- Tl₄USe₄ (C2/m, no. 12): ML-r²SCAN+rVV10 bulk modulus 25.9 GPa
- fcc silver, dilute limit of Ru doping: ML-r2SCAN meta-GGA heat of solution from its element 2.03 eV
- tetragonal PrOBr(001) contacted by tetragonal TaP(001): ML-r²SCAN+rVV10 with HSE06 band edges (remark: this method failed a lab check; 4f levels left out) electron barrier 1.37 eV
- HoIrMn (No. 74), neutral V$_{Mn}$ defect, manganese chemical potential at its upper limit: ML-r2SCAN meta-GGA formation energy 1.76 eV
- La2Be2GeO7 (P-421m): ML-r2SCAN meta-GGA static dielectric constant 12.3
- Lu6MgInNiO10 (Fm-3m), Lu and In on each other's sites, charge: 0: ML-r2SCAN meta-GGA energy to exchange two nearby atoms 1.02 eV
- Ba24Ti2Nb2Sn2O47 (Fd-3m), N on O's site: ML-r²SCAN with HSE06 band edges (remark: further charges may be stable) transition level above valence band (0/-1) 1.84 eV
- Np$_{2}$MgPt$_{2}$ (No. 127): ML-r2SCAN meta-GGA bulk modulus 93 GPa
- a-Ge$_{56}$Se$_{44}$: ML-r²SCAN+D3 (remark: a learned potential made the glass) formation energy -0.07 eV/atom
- Ni(111) on Ti-ended Ti3SiC2(0001) (312 MAX structure): ML-r²SCAN+rVV10 (remark: this method failed a lab check) work of separation 5.30 J/m²
- MgPtMoO$_{6}$(110) slab (No. 141): ML-r2SCAN meta-GGA surface energy 0.84 J/m2
- a-S$_{38}$Ga$_{34}$Se$_{22}$Sb$_{6}$: an ML model of a learned potential density 3.97 g/cm³
- KPd$_{4}$As$_{2}$ (No. 166): ML-r2SCAN meta-GGA predicted band gap 0.00 eV
- Y$_{2}$CuAs (No. 63): ML-r2SCAN meta-GGA predicted band gap 0.00 eV
- amorphous Co54Fe36B10: ML-r2SCAN meta-GGA (remark: a learned potential made the glass) formation energy 0.05 eV/atom
- bilayer VCl2: ML-r²SCAN+rVV10 (remark: this method failed a lab check) work of separation 0.203 J/m²
- TeO2(AsO3)2 (P21/c): ML-r²SCAN and r²SCAN+rVV10 electronic permittivity 3.63
- amorphous Si37H25O30Mo8 at 2.510 g/cm³: ML-r2SCAN meta-GGA (remark: a learned potential made the glass) static dielectric constant 8.8
- GaN(000$\bar{1}$)/Ni$_{2}$In interface: ML-r²SCAN with HSE06 band edges (remark: this method failed a lab check) electron barrier 1.90 eV
- YNbSi (No. 129): ML-r2SCAN meta-GGA plasma frequency 3.53 eV
- NiAl(110)/BN(110) (zinc blende structure) stack: ML-r²SCAN+rVV10 (remark: this method failed a lab check) work of separation 1.31 J/m²
- Ba3SrCuAs4 (P4/mmm): ML-r2SCAN meta-GGA formation energy -1.08 eV/atom
- GdNpO$_{5}$ (No. 15): ML-r2SCAN meta-GGA shear modulus 40.2 GPa
- NdV$_{2}$Si$_{2}$ (No. 139): ML-r2SCAN meta-GGA bulk modulus 110 GPa